Machine-learning estimates, not calculations

1. Si-I, complex of an extra Cu atom between lattice sites and a single H interstitial at nearest-neighbour separation: surrogate HSE06 binding energy in the neutral charge state 1.68 eV
2. wurtzite ZnO, nearest-neighbour pair of a single Ge atom replacing Zn and a single Li atom replacing Zn: surrogate HSE06 energy lowering upon pairing, Ge_Zn(+2) + Li_Zn(-1) → Ge_Zn–Li_Zn(+1) 1.1 eV
3. wurtzite GaN, B_Ga-W_Ga pair: ML-predicted HSE06 complex binding energy with E_F at mid-gap 0.28 eV
4. wurtzite BeO, complex of a Be_i interstitial and interstitial Cl: ML-predicted HSE06 pair binding energy at total charge -1 1.94 eV
5. 3C-SiC, Be on Si's site next to Pt on Si's site: ML-HSE06 neutral complex dissociation energy 1.01 eV
6. diamond-cubic Ge in Fd-3m, Al_Ge-Na_i complex: estimated HSE06 Fermi-level-dependent binding energy at the conduction band's bottom 0.38 eV
7. β-Si3N4, Hf-on-Si substitution directly beside K occupying one Si site: ML-predicted HSE06 binding energy for Hf_Si(0) + K_Si(-1) → Hf_Si–K_Si(-1) 0.82 eV
8. polar orthorhombic HfO2, Mg substituting for Hf and the As-on-Hf substitution side by side: ML-estimated HSE06 binding energy at E_F = the host's own trapped hole's level 0.42 eV